Properties predicted by machine learning for known or invented materials (not calculations):

Formula  Space group  System  Method  Remark  Result
Pm-3m LaAlO3(110) with a Pm-3m BaMoO3(110) overlayer  -  -  ML-r²SCAN+rVV10  this method failed a lab check  interface separation energy 3.13 J/m^2
CuGa3MgCs3S11  P2_1, monoclinic  -  ML-r²SCAN+rVV10  -  formation energy per atom -0.93 eV atom⁻¹
Li2Ca2ZnSiAs4  C2/m  (40-1) surface  ML-r2SCAN  -  ionisation energy 3.81 eV
VTi2RhO6  P1, triclinic  -  ML-r²SCAN+U  -  formation energy per atom -2.61 eV atom⁻¹
TiY2O5  Pnma, orthorhombic  Al_Ti  ML-HSE06  further charges may be stable  ε(0/1-) − Ev 1.00 eV
amorphous Zn45In39Ge16 oxide  -  -  ML-r²SCAN+rVV10  a learned potential made the glass  ΔEf -1.69 eV atom⁻¹
LiMnO(AsO4)  P-1  -  ML-r²SCAN+U  without LO-TO splitting  maximum zone-center phonon frequency (no LO-TO splitting) 896 cm-1
CaZnMgOxNy glass (Ca:Zn:Mg = 44:35:21, O:N = 54:46)  -  -  ML-r²SCAN+rVV10  a learned potential made the glass  Young's modulus E 80 GPa
Te0.74Sn0.17Zn0.09O1.91 glass  -  -  ML-r²SCAN+rVV10  a learned potential made the glass  mass density 5.66 g/cm³
AlN(0001) covered by HfRh  -  -  ML-r2SCAN  -  interfacial energy σ 1.75 J/m^2
a-Al2O3 covered by crystalline Si  -  -  ML-r2SCAN  a learned potential made the glass  work of adhesion Wad for rigid separation 1.94 J/m^2
IrCaBa2  Immm, orthorhombic  neutral Va_Ir, Ir-rich conditions  ML-r²SCAN+rVV10  -  formation enthalpy 0.74 eV
Ge0.875Si0.125/Ge heterojunction, (001) orientation, at the in-plane lattice constant of GaAs  -  -  ML-HSE06 + SOC  this method failed a lab check  valence-band edge of Si0.125Ge0.875 above that of Ge -0.11 eV
RuFe5Zn4V3Sc  P4mm, tetragonal  -  ML-r2SCAN  -  bulk modulus K 124 GPa
RhSr6P2I3  C2/m, monoclinic  -  ML-r²SCAN+rVV10  -  hole effective mass mh* 7.3 m_0
InGeTe3 homobilayer  -  -  ML-r²SCAN+rVV10  this method failed a lab check  separation work 0.264 J/m^2
WTmN3  Imm2, orthorhombic  -  ML-HSE06  -  ion-clamped dielectric constant 6.72
Pb0.5Ba0.5HfO3/LaScO3 heterojunction, (001) orientation, at the in-plane lattice constant of Ba0.5Pb0.5TiO3  -  -  an ML model of a dielectric-dependent hybrid + SOC  this method failed a lab check  conduction-band edge of LaScO3 above that of Ba0.5Pb0.5HfO3 1.87 eV
Al0.39Na0.31Lu0.3O1.19 glass  -  -  ML-r2SCAN  a learned potential made the glass  static dielectric constant 9.9
Ag0.14Ga0.07Si0.23S0.56 glass  -  -  ML-r²SCAN with HSE06's shift  a learned potential made the glass; this method failed a lab check  predicted Tauc-plot optical bandgap 2.38 eV
monolayer MoSi2N4 on CoSi2(110)  -  -  ML-r²SCAN+rVV10 with HSE06 band edges  this method failed a lab check  Schottky barrier to the conduction band 1.14 eV
Zn0.33Zr0.31In0.18Sn0.18O1.58 glass  -  -  ML-r²SCAN+rVV10  a learned potential made the glass  Young's modulus E 117 GPa
InAlAs2(110) covered by Mo2C  -  -  ML-r2SCAN  -  interfacial energy σ 1.68 J/m^2
Tl8Mn3Ca2Br20  Pmmn, orthorhombic  -  ML-r²SCAN+U+rVV10  -  electron band mass 1.29 m_0
KHoP4O12  C2/c  at 300 K  ML-r2SCAN  -  phonon thermal conductivity of the isotopically pure crystal 1.29 W/(m·K)
SnCdAg2SeS3  Cm, monoclinic  -  ML-DD-r²SCANH with spin-orbit coupling  -  predicted bandgap 1.26 eV
4H-SiC(0001) covered by Ti2Ga3  -  -  ML-r²SCAN with HSE06 band edges  this method failed a lab check  Schottky barrier to the conduction band 0.98 eV
Cd3(AlO3)2  Pnnm  (001) surface, from the bulk band edges  ML-HSE06  -  ionisation energy 6.45 eV
InGaAg  I4mm, tetragonal  -  ML-r2SCAN  -  Drude plasma energy ħΩ_p 8.64 eV
GaAs(110) covered by RuO2  -  -  ML-r2SCAN  -  interfacial energy σ -2.06 J/m^2
Ti3In  P21/m  -  ML-PBEsol + SOC  -  resistivity ρ at 300 K 115 μΩ·cm
a-Al2O3 covered by Pt3Ru, with 7 interfacial O atoms per nm²  -  -  ML-r2SCAN  a learned potential made the glass  work of adhesion Wad for rigid separation 1.63 J/m^2